{"formula": "hexagonal ScGaAl intermetallic", "sg": "P6_3/mmc, #194", "xc": "ML-r2SCAN", "bulk modulus B [GPa]": 88}